Estimated by a model fitted to DFT

SrNbO3(010) (Pnma)/WN(10-12) (P-6m2) junction | surrogate r2SCAN+rVV10 | ideal work of separation 3.6 J/m²
Cmcm ZrGe2(010) on Pm-3m Fe4N(111) | surrogate r2SCAN+rVV10 | ideal work of separation 3.77 J/m²
SrNbO3(010) (Pnma)/Al2O3(100) (C2/m) junction | surrogate r2SCAN+rVV10 (remark: this method failed a lab check: work of separation) | ideal work of separation 1.83 J/m²
Nb5Se4(110) (I4/m)/KCuO2(010) (Cmcm) junction | surrogate r2SCAN+rVV10 (remark: this method failed a lab check: work of separation) | ideal work of separation 0.23 J/m²
Ca2Ta2O7(100) (Fd-3m)/ZrO2(001) (P42/nmc) junction | surrogate r2SCAN+rVV10 | ideal work of separation 1.57 J/m²
Pm-3m AuZn(110) on C2/m Ta2Te3(20-1) | surrogate r2SCAN+rVV10 | ideal work of separation 0.69 J/m²
Cr2O3(01-12) (R-3c)/Li2PdO2(011) (Immm) junction | surrogate r2SCAN+rVV10 | ideal work of separation 1.24 J/m²
ZrB2(11-20) (P6/mmm)/YSi2(001) (I41/amd) junction | surrogate r2SCAN+rVV10 | ideal work of separation 2.74 J/m²
Mg(0001) on SnO2-ended BaSnO3(001) (cubic perovskite structure) | surrogate r2SCAN+rVV10 (remark: this method failed a lab check: a work of adhesion's change between two substrates) | ideal work of separation 2.02 J/m²
Fm-3m DyH2(111) on I4/mcm Zr2Ni(110) | surrogate r2SCAN+rVV10 | ideal work of separation 2.2 J/m²
LuIr2(111) (Fd-3m)/Ti2GaN(10-11) (P63/mmc) junction | surrogate r2SCAN+rVV10 | ideal work of separation 3.98 J/m²
GaGeTe(0001) (R-3m)/BaSiF6(11-20) (R-3m) junction | surrogate r2SCAN+rVV10 | ideal work of separation 0.2 J/m²